Neural-network predictions for materials that may not exist (not simulated directly).

1. LiMg6ScO8 (P4/mmm): ML-r2SCAN static dielectric constant 14.2